Machine-learning estimates, not calculations

TaN(10-11) (P-62m) grown on cubic TiRe(110) by estimated r²SCAN+rVV10 -> work of separation per unit area 4.29 J/m^2
hexagonal Pm(0001) grown on cubic ZrMo2(111) by estimated r²SCAN+rVV10 -> work of separation per unit area 3.43 J/m^2
cubic Nb3Sn(100) grown on cubic Nb(110) by estimated r²SCAN+rVV10 -> work of separation per unit area 3.99 J/m^2
P63/mmc PtSn(10-10) on P6/mmm HfB2(11-20) by estimated r²SCAN+rVV10 -> work of separation per unit area 2.79 J/m^2
trigonal Ta2C(01-11) grown on hexagonal LiO(11-20) by estimated r²SCAN+rVV10 (remark: this method failed a lab check: work of separation) -> work of separation per unit area 4.12 J/m^2
trigonal BaMg2Bi2(0001) grown on hexagonal MgMoN2(0001) by estimated r²SCAN+rVV10 -> work of separation per unit area 2.04 J/m^2
cubic CoAl(100) grown on tetragonal AlInAs2(100) [zincblende (110)] by estimated r²SCAN+rVV10 (remark: this method failed a lab check: work of separation) -> work of separation per unit area 3.63 J/m^2
hexagonal Os(10-11) grown on cubic ScRh3(100) by estimated r²SCAN+rVV10 -> work of separation per unit area 5.64 J/m^2